According to ML-r2SCAN+rVV10, Sn21.3W7.6Zn2.9O68.3 glass (remark: a learned potential made the glass) has a modulus of elasticity in tension of 98 GPa.
According to ML-r2SCAN+rVV10, amorphous SiTiAlO$_x$ (Si:Ti:Al = 85:9:6) (remark: a learned potential made the glass) has a modulus of elasticity in tension of 66 GPa.
According to ML-r2SCAN+rVV10, Hf18.4Mg10La10O61.7 glass (remark: a learned potential made the glass) has a modulus of elasticity in tension of 118 GPa.
At the ML-r2SCAN+rVV10 level, Ti25.4P4.2Zr2.9O67.4 glass (remark: a learned potential made the glass) shows a modulus of elasticity in tension of 107 GPa.
According to ML-r2SCAN+rVV10, SiCN:H glass (67 at.% Si, 12 at.% C, 13 at.% N and 8 at.% H, ρ = 2.528 g/cm³) (remark: a learned potential made the glass) has a modulus of elasticity in tension of 151 GPa.
At the ML-r2SCAN+rVV10 level, Si18.8Bi8.7Sn7.3O65.2 glass (remark: a learned potential made the glass) shows a modulus of elasticity in tension of 64 GPa.
According to ML-r2SCAN+rVV10, germanium-silicon-antimony-tellurium glass (17 at.% Ge, 15 at.% Si, 43 at.% Sb and 25 at.% Te) (remark: a learned potential made the glass) has a modulus of elasticity in tension of 32.9 GPa.
According to ML-r2SCAN+rVV10, amorphous Zn71Cu16Si13 oxide (remark: a learned potential made the glass) has a modulus of elasticity in tension of 86 GPa.
At the ML-r2SCAN+rVV10 level, glassy indium-carbon (94 at.% In and 6 at.% C, ρ = 2.475 g/cm³) (remark: a learned potential made the glass) shows a modulus of elasticity in tension of 62 GPa.
According to ML-r2SCAN+rVV10, amorphous Sn65Hf23Al7In5 oxide (remark: a learned potential made the glass) has a modulus of elasticity in tension of 134 GPa.
At the ML-r2SCAN+rVV10 level, amorphous Ge42Te45Ga13 (remark: a learned potential made the glass) shows a modulus of elasticity in tension of 34.5 GPa.
According to ML-r2SCAN+rVV10, arsenic-antimony-boron glass (75 at.% As, 18 at.% Sb and 7 at.% B) (remark: a learned potential made the glass) has a modulus of elasticity in tension of 33.8 GPa.
According to ML-r2SCAN+rVV10, Si32.5B3.1Y2.7O38.3N23.5 glass (remark: a learned potential made the glass) has a modulus of elasticity in tension of 121 GPa.
According to ML-r2SCAN+rVV10, amorphous Si55La29Ti12B4 oxide (remark: a learned potential made the glass) has a modulus of elasticity in tension of 72 GPa.
According to ML-r2SCAN+rVV10, amorphous Ga36Bi33Al31 oxide (remark: a learned potential made the glass) has a modulus of elasticity in tension of 80 GPa.
At the ML-r2SCAN+rVV10 level, germanium-arsenic-selenium-sulfur glass (17 at.% Ge, 23 at.% As, 44 at.% Se and 16 at.% S) (remark: a learned potential made the glass) shows a modulus of elasticity in tension of 15.5 GPa.
At the ML-r2SCAN+rVV10 level, Hf18.4Ta12.8O68.8 glass (remark: a learned potential made the glass) shows a modulus of elasticity in tension of 126 GPa.
At the ML-r2SCAN+rVV10 level, amorphous Si63Ca26Lu11 oxide (remark: a learned potential made the glass) shows a modulus of elasticity in tension of 72 GPa.
According to ML-r2SCAN+rVV10, amorphous MgTaGaO$_x$ (Mg:Ta:Ga = 88:7:5) (remark: a learned potential made the glass) has a modulus of elasticity in tension of 128 GPa.
According to ML-r²SCAN, glassy tantalum-aluminum-boron (76 at.% Ta, 14 at.% Al and 10 at.% B) (remark: a learned potential made the glass; the modulus is about 15% above a fully relaxed glass's) has a modulus of elasticity in tension of 166 GPa.
According to ML-r2SCAN+rVV10, Hf20P6.5Ti5.8O67.7 glass (remark: a learned potential made the glass) has a modulus of elasticity in tension of 112 GPa.
According to ML-r²SCAN, amorphous Co46Fe43B11 (remark: a learned potential made the glass; the modulus is about 15% above a fully relaxed glass's) has a modulus of elasticity in tension of 163 GPa.
At the ML-r²SCAN level, amorphous Ni49Si51 (remark: a learned potential made the glass; the modulus is about 15% above a fully relaxed glass's) shows a modulus of elasticity in tension of 142 GPa.
At the ML-r2SCAN+rVV10 level, Mg20.5Zr19.7O59.8 glass (remark: a learned potential made the glass) shows a modulus of elasticity in tension of 135 GPa.
According to ML-r2SCAN+rVV10, W15.8Ta10.5O73.7 glass (remark: a learned potential made the glass) has a modulus of elasticity in tension of 50.4 GPa.
According to ML-r2SCAN+rVV10, Zr22.7Si10.7O66.7 glass (remark: a learned potential made the glass) has a modulus of elasticity in tension of 110 GPa.
At the ML-r²SCAN level, glassy iron-cobalt-tantalum-boron (48 at.% Fe, 22 at.% Co, 13 at.% Ta and 17 at.% B) (remark: a learned potential made the glass; the modulus is about 15% above a fully relaxed glass's) shows a modulus of elasticity in tension of 173 GPa.
At the ML-r2SCAN+rVV10 level, Ta14.6Hf12.1La5.1O68.3 glass (remark: a learned potential made the glass) shows a modulus of elasticity in tension of 107 GPa.
According to ML-r2SCAN+rVV10, hafnium-tellurium-selenium glass (39 at.% Hf, 34 at.% Te and 27 at.% Se) (remark: a learned potential made the glass) has a modulus of elasticity in tension of 47.0 GPa.
At the ML-r2SCAN+rVV10 level, tin-germanium-tellurium glass (18 at.% Sn, 18 at.% Ge and 64 at.% Te) (remark: a learned potential made the glass) shows a modulus of elasticity in tension of 23.9 GPa.
At the ML-r2SCAN+rVV10 level, La20.9Zr11.1Al9O43.1N15.9 glass (remark: a learned potential made the glass) shows a modulus of elasticity in tension of 96 GPa.
At the ML-r2SCAN+rVV10 level, germanium-tellurium-selenium glass (21 at.% Ge, 26 at.% Te and 53 at.% Se) (remark: a learned potential made the glass) shows a modulus of elasticity in tension of 15.3 GPa.